Task: estimate the ML-r²SCAN result for hexagonal Pd$_{10}$Bi$_{4}$Mg$_{2}$Ca$_{3}$ in P6/mmm.
Answer: formation enthalpy -0.56 eV/atom